Estimates for ideal, clean interfaces

Task: estimate the estimated r²SCAN+rVV10 result for Fe (110)/Ar (100) (remark: this method failed a lab check: work of separation).
Answer: work of separation 0.12 J/m^2

Q: What does estimated r²SCAN+rVV10 give for Pm-3m LaZn(110) on Fm-3m ScSe(100)?
A: The work of separation is 1.16 J/m^2.

Q: What does estimated r²SCAN+rVV10 give for Sr2TiO4 (001)/BaSrTi2O6 (110) [perovskite (100)]?
A: The work of separation is 3.01 J/m^2.

Q: What does estimated r²SCAN+rVV10 give for Lu2O3 (110)/Bi4Si3O12 (110)?
A: The work of separation is 1.68 J/m^2.

Task: estimate the estimated r²SCAN+rVV10 result for CoPt (001)/hexagonal ZnS (0001)A [4H polytype] (remark: this method failed a lab check: work of separation).
Answer: work of separation 1.88 J/m^2

Task: estimate the estimated r²SCAN+rVV10 result for P42/mnm CrO2(110) on Pnma Ca2Si(011) (remark: this method failed a lab check: work of separation).
Answer: work of separation 2.8 J/m^2

Task: estimate the estimated r²SCAN+rVV10 result for Ta3B2 (110)/Ba3TiS5 (001) (remark: this method failed a lab check: work of separation).
Answer: work of separation 1.45 J/m^2

Q: What does estimated r²SCAN+rVV10 give for Sr3BiN (100)/Rh2O3 (100)?
A: The work of separation is 1.89 J/m^2.

Task: estimate the estimated r²SCAN+rVV10 result for P63mc KSnAs(10-10) on Pca21 PtGeSe(010).
Answer: work of separation 0.8 J/m^2

Task: estimate the estimated r²SCAN+rVV10 result for Li (110) deposited on V-terminated V3Si (111) (remark: this method has passed no lab check, and failed one on pairs that react).
Answer: work of separation 2.14 J/m^2

Q: What does estimated r²SCAN+rVV10 give for NiGe (001)/CrB4 (001)?
A: The work of separation is 3.14 J/m^2.

Task: estimate the estimated r²SCAN+rVV10 result for Mg (0001)/trigonal GeO2 (10-11) (remark: this method failed a lab check: work of separation).
Answer: work of separation 2.32 J/m^2